Surrogate-model predictions

surrogate DFT-HSE06 gives Cl on N's site next to interstitial Ni in h-BN in P63/mmc (remark: shallow levels aren't counted) a (+2/+1) thermodynamic transition level below the conduction band edge of 3.44 eV.
ML-DFT-HSE06 predicts that the complex formed by substitutional lithium on the zinc site and a copper interstitial ($\mathrm{Li_{Zn}}$–$\mathrm{Cu_{i}}$) in sphalerite (zinc monosulfide) (remark: shallow levels aren't counted) has a (+1/0) thermodynamic transition level below the conduction band edge of 2.52 eV.
estimated DFT-HSE06 gives the complex formed by substitutional germanium on the indium site and a beryllium interstitial ($\mathrm{Ge_{In}}$–$\mathrm{Be_{i}}$) in bixbyite diindium trioxide in Ia$\bar{3}$ (remark: shallow levels aren't counted) a (+3/+1) thermodynamic transition level above the valence band edge of 2.51 eV.
estimated DFT-HSE06 predicts that interstitial C next to interstitial Na in diamond cubic Si in Fd-3m has a binding energy for $\mathrm{C_{i}}$ (q = -1) + $\mathrm{Na_{i}}$ (q = +1) + e⁻ → ($\mathrm{C_{i}}$–$\mathrm{Na_{i}}$) (q = -1) (isolated defects minus complex) of 1.12 eV.
ML-predicted DFT-HSE06 predicts that the complex formed by substitutional germanium on the zirconium site and a beryllium interstitial ($\mathrm{Ge_{Zr}}$–$\mathrm{Be_{i}}$) in monoclinic zirconium(IV) oxide in P2$_{1}$/c (remark: shallow levels aren't counted) has a (0/-2) thermodynamic transition level above the valence band edge of 4.82 eV.
ML-estimated DFT-HSE06 predicts that Ge on C's site next to vanadium (V, which isn't a vacancy) on C's site in C in Fd-3m (remark: shallow levels aren't counted) has a (+1/0) thermodynamic transition level above the valence band edge of 2.66 eV.
ML-DFT-HSE06 predicts that the complex formed by substitutional lithium on the silicon site and a potassium interstitial ($\mathrm{Li_{Si}}$–$\mathrm{K_{i}}$) in Si$_{2}$N$_{2}$O (disilicon dinitride oxide) in Cmc2$_{1}$ (remark: shallow levels aren't counted) has a (+1/0) thermodynamic transition level below the conduction band edge of 6.09 eV.
estimated DFT-HSE06 predicts that Ga on Zr's site next to Ti on Hf's site in HfZrO4 in Pc (an ordered alloy) has a binding energy for $\mathrm{Ga_{Zr}}$ (q = +1) + $\mathrm{Ti_{Hf}}$ (q = 0) → ($\mathrm{Ga_{Zr}}$–$\mathrm{Ti_{Hf}}$) (q = +1) (isolated defects minus complex) of 0.33 eV.
surrogate DFT-r2SCAN gives $\mathrm{N_{i}}$ diffusion in ZrSiO$_{4}$ (zirconium(IV) silicate) in I4$_{1}$/amd (zircon-type, 1- charge state) a migration barrier of 1.27 eV.
ML-predicted DFT-HSE06 predicts that the complex formed by substitutional tantalum on the silicon site and substitutional titanium on the silicon site ($\mathrm{Ta_{Si}}$–$\mathrm{Ti_{Si}}$) in β-trisilicon tetranitride (remark: shallow levels aren't counted) has a (+1/0) thermodynamic transition level above the valence band edge of 2.71 eV.
ML-DFT-HSE06 predicts that the complex formed by substitutional silicon on the oxygen site and a missing hafnium atom ($\mathrm{Si_{O}}$–$\mathrm{V_{Hf}}$) in baddeleyite-type hafnium(IV) oxide (remark: shallow levels aren't counted) has a (-2/-4) thermodynamic transition level above the valence band edge of 4.28 eV.
ML-estimated DFT-HSE06 gives the complex formed by substitutional tellurium on the arsenic site and a potassium interstitial ($\mathrm{Te_{As}}$–$\mathrm{K_{i}}$) in zinc-blende aluminium arsenide a binding energy for E$_{F}$ at the VBM (isolated defects minus complex) of -0.35 eV.
surrogate DFT-HSE06 predicts that F on As's site next to interstitial C in CuAu-I ordered InGaAs2 in P-4m2 (an ordered alloy) has a binding energy for $\mathrm{F_{As}}$ (q = 0) + $\mathrm{C_{i}}$ (q = 0) → ($\mathrm{F_{As}}$–$\mathrm{C_{i}}$) (q = 0) (isolated defects minus complex) of 1.49 eV.
ML-predicted DFT-HSE06 gives the complex formed by substitutional iodine on the oxygen site and substitutional sulfur on the oxygen site ($\mathrm{I_{O}}$–$\mathrm{S_{O}}$) in argutite (germanium(IV) oxide) (remark: shallow levels aren't counted) a (+3/+1) thermodynamic transition level below the conduction band edge of 2.98 eV.
ML-estimated DFT-HSE06 predicts that the complex formed by substitutional carbon on the oxygen site and substitutional chlorine on the oxygen site ($\mathrm{C_{O}}$–$\mathrm{Cl_{O}}$) in B4 zinc monoxide has a binding energy for neutral defects (isolated defects minus complex) of 1.14 eV.
surrogate DFT-HSE06 predicts that B on C's site next to Ga on C's site in 3C-SiC in F-43m has a binding energy for $\mathrm{B_{C}}$ (q = 0) + $\mathrm{Ga_{C}}$ (q = +1) → ($\mathrm{B_{C}}$–$\mathrm{Ga_{C}}$) (q = +1) (isolated defects minus complex) of 1.21 eV.
ML-DFT-HSE06 predicts that Ga on Zn's site next to In on O's site in InGaZnO4 in P2/m (an ordered alloy) has a binding energy for neutral defects (isolated defects minus complex) of 1.83 eV.
ML-predicted DFT-HSE06 predicts that As on O's site next to interstitial Na in wurtzite BeO in P63mc has a binding energy for $\mathrm{As_{O}}$ (q = -1) + $\mathrm{Na_{i}}$ (q = +1) → ($\mathrm{As_{O}}$–$\mathrm{Na_{i}}$) (q = 0) (isolated defects minus complex) of 1.24 eV.
surrogate DFT-HSE06 gives $\mathrm{Nb_{i}}$ diffusion in SrTiO$_{3}$ (strontium titanium trioxide) in I4/mcm (tetragonal, 5+ charge state) a migration barrier of 3.1 eV.
surrogate DFT-HSE06 predicts that the complex formed by substitutional beryllium on the aluminum site and substitutional potassium on the aluminum site ($\mathrm{Be_{Al}}$–$\mathrm{K_{Al}}$) in θ-aluminum(III) oxide (remark: shallow levels aren't counted) has a (-2/-3) thermodynamic transition level below the conduction band edge of 3.61 eV.
estimated DFT-HSE06 predicts that the complex formed by substitutional gallium on the aluminum site and substitutional molybdenum on the aluminum site ($\mathrm{Ga_{Al}}$–$\mathrm{Mo_{Al}}$) in rhombohedral lanthanum aluminium oxide (remark: shallow levels aren't counted) has a (+2/+1) thermodynamic transition level above the valence band edge of 2.94 eV.
surrogate DFT-HSE06 predicts that the complex formed by substitutional copper on the indium site and a missing phosphorus atom ($\mathrm{Cu_{In}}$–$\mathrm{V_{P}}$) in zinc-blende indium monophosphide has a binding energy for $\mathrm{Cu_{In}}$ (q = 0) + $\mathrm{V_{P}}$ (q = +1) → ($\mathrm{Cu_{In}}$–$\mathrm{V_{P}}$) (q = +1) (isolated defects minus complex) of 2.09 eV.
surrogate DFT-HSE06 gives B on Ga's site next to C on Ga's site in zinc-blende GaAs in F-43m a binding energy for $\mathrm{B_{Ga}}$ (q = 0) + $\mathrm{C_{Ga}}$ (q = +1) → ($\mathrm{B_{Ga}}$–$\mathrm{C_{Ga}}$) (q = +1) (isolated defects minus complex) of -0.07 eV.
ML-DFT-r2SCAN gives $\mathrm{Co_{i}}$ diffusion in YF$_{3}$ (yttrium(III) fluoride) in Pnma (orthorhombic, neutral charge state) a migration barrier of 0.63 eV.